Approximate values from a learned model

1. Pa3NaCs4Se8 (R-3m), (10-116)-oriented surface: ML-RPBE H adsorption energy (RPBE) -0.2 eV
2. Au3Pd2Y3 (P-62m), (11-21)-oriented surface: ML-RPBE ΔE_CO* (RPBE) -0.9 eV
3. Al3IrLa (I4mm), (211)-oriented surface: ML-RPBE N adsorption energy (RPBE) -1.3 eV
4. Co4FeRe (P-6), (0001)-oriented surface: ML-RPBE H adsorption energy (RPBE) -0.6 eV
5. Hf6AlN3 (P21/m), (10-1)-oriented surface: ML-r2SCAN ΔE_F* (r2SCAN) -2.8 eV
6. AgHf2N (P63/mmc), (11-24)-oriented surface: an ML model of the study of adsorption in HSE06+D4 (starting from r2SCAN's structures) E_ads(O) from HSE06+D4 -3.2 eV
7. Cd2Li3SbO6 (C2/m), (001)-oriented surface: ML-BEEF-vdW, on RPBE's structures E_ads(H) from BEEF-vdW 0.4 eV
8. Co2Sc5La5Te8 (I4/m), (310)-oriented surface: ML-r2SCAN ΔE_O* (r2SCAN) -2.7 eV
9. Fe2HfAl (Fm-3m), (110) surface: ML-RPBE O adsorption energy (RPBE) -1.9 eV
10. ZnIrRh4 (Pmmm), (100)-oriented surface: ML-RPBE H adsorption energy (RPBE) -0.4 eV
11. ReSb2 (R-3m), (11-20)-oriented surface: an ML model of the study of adsorption in HSE06+D4 (starting from r2SCAN+rVV10's structures) E_ads(O) from HSE06+D4 0.2 eV
12. HgNi (Fd-3m), (110)-oriented surface: ML-RPBE ΔE_OH* (RPBE) 0.4 eV
13. TaB2 (I4/mmm), (101)-oriented surface: ML-RPBE ΔE_NH* (RPBE) -0.5 eV
14. CrLiGeO4 (P4322), (001)-oriented surface: an ML model of the study of adsorption in HSE06+D4 (starting from r2SCAN's structures) E_ads(S) from HSE06+D4 0.0 eV
15. AuLa5Sb4 (I4/m), (001)-oriented surface: an ML model of the study of adsorption in HSE06 (starting from r2SCAN+rVV10's structures) E_ads(O) from HSE06 -1.1 eV
16. Ga2RuCo (Fm-3m), (311)-oriented surface: an ML model of the study of adsorption in HSE06+D4 (starting from r2SCAN's structures) HSE06-D4 adsorption energy of OH -0.6 eV